Predictions of a model fitted to DFT

According to ML-r2SCAN+rVV10, RaNa3In8Se4 in R-3 has a plasma frequency of 2.00 eV.
At the ML-r²SCAN level, Ba6Co8Cr in P-42m shows a plasma frequency of 1.62 eV.
At the ML-r²SCAN level, ScCd3 in Cmcm shows a plasma frequency of 4.48 eV.
At the ML-r²SCAN level, LaRhGa3 in I4mm shows a plasma frequency of 4.74 eV.